ML-r²SCAN+rVV10 and HSE06 predicts that TcLi3C2O2Br2 (space group P-1) has an electronic contribution to the dielectric constant of 3.29.

ML-r²SCAN and HSE06 predicts that Cs4Sr3Tl2Sn3F24 (space group P2/m) has an electronic contribution to the dielectric constant of 2.23.

ML-HSE06, on the structure from r²SCAN predicts that BaCdAs2O7 (space group P-1) has an optical dielectric constant ε∞ calculated with HSE06 of 3.07.

ML-r²SCAN predicts that LiAgCl4 (space group C2/c) has an electronic contribution to the dielectric constant of 5.05.